# Properties predicted by machine learning for known or invented materials (not simulated directly)

| formula | space group | case | theory | formation energy [eV] |
|---|---|---|---|---|
| SnSi2O5 | P21/c | neutral Sn vacancy, Sn-rich | ML-r²SCAN | 3.9 |
| GeHBr | P4/nmm | neutral Ge vacancy, Ge-rich | ML-r2SCAN+rVV10 | 0.7 |
| orthorhombic Ag₇Rh₂Ba₃ | Ccce | neutral missing silver atom, at the Ag-rich extreme | ML-r²SCAN | 0.6 |
| hexagonal MnV₂N | P6₃/mmc | neutral missing manganese atom, at the Mn-rich extreme | ML-PBEsol | 1.7 |
| cubic In₃Ce | Pm3̄m | neutral missing cerium atom, at the Ce-rich extreme | ML-r²SCAN | 2.9 |
| orthorhombic Ag₂YGdSe₄ | Cmm2 | neutral missing gadolinium atom, at the Gd-rich extreme | ML-r²SCAN | 6.9 |
| rhombohedral Co₃Fe₄Si | R3̄m | neutral missing iron atom, at the Fe-rich extreme | ML-r²SCAN | 1.5 |
| K2PdS8O26 | P-1 | neutral O vacancy, O-rich | ML-r²SCAN | 1.5 |
| triclinic ordered SnSe₀.₂₅S₀.₇₅ | P1̄ | neutral missing sulfur atom, at the S-rich extreme | ML-r²SCAN | 2.4 |
| cubic WMoBa₂O₆ | Fm3̄m | neutral missing oxygen atom, at the O-rich extreme | ML-r²SCAN | 6.0 |
| BaSrV4Sb8 | P-31m | neutral Sb vacancy, Sb-rich | ML-r²SCAN | 1.4 |
| Al2GeSe | I-42d | neutral Se vacancy, Se-rich | ML-r²SCAN | 4.2 |